Surrogate-model predictions

ML-HSE06 gives the nearest-neighbour pair of Se at a site normally held by F and a single N interstitial in fluorite CaF2 (remark: shallow levels aren't counted) a +2/+1 charge-state transition energy above the VBM of 2.92 eV. ML-estimated HSE06 gives a single Hf atom replacing Si in the first coordination shell of the Ga_N substitutional defect in beta-Si3N4 (remark: shallow levels aren't counted) a +1/0 thermodynamic level (from VBM) of 2.19 eV. ML-predicted HSE06 predicts that Cu substituting for Zn adjacent to Mn at an interstitial site in wurtzite ZnO has a binding energy of the 0 complex of 1.19 eV. surrogate HSE06 gives Sc on In's site next to interstitial Fe in zinc-blende InP (remark: shallow levels aren't counted) a +1/0 charge-state transition energy above the VBM of 1.01 eV.